Rough figures, taken from calculations and perturbed at random

Crystal	Symmetry	Case	Functional	(+2/0) CTL above the VBM [eV]
monoclinic HfO2	P21/c	S on O's site next to Zr on Hf's site	approximate HSE06 hybrid DFT	2.12